Estimates, from a fitted model

Columns: ML-estimated cell parameter a [Å]; ML-estimated highest optical phonon frequency [cm⁻¹]
Pm3̄m Cl₃NNi₃: 5.651 700
Fm3̄m Co₂Tb₀.₃₉Cr₀.₆₁Si: 6.80 380
P4/mbm AuEu₂HC₃: 6.75 1800
P4/nmm BiCuOSi: 4.019 690
F4̄3m AlHoPt: 7.15 290
P213 K2Sr2Be3F12: 8.32 800
Pm-3m InOOs3: 3.893 430
I4/mmm Hf₃Se₂: 3.441 200